Estimated by a model fitted to DFT

film of Ag(111) [Fm3̄m] on Ti₄O₅(101) [I4/m]
functional: estimated r2SCAN+rVV10
work of separation: 2.24 J/m²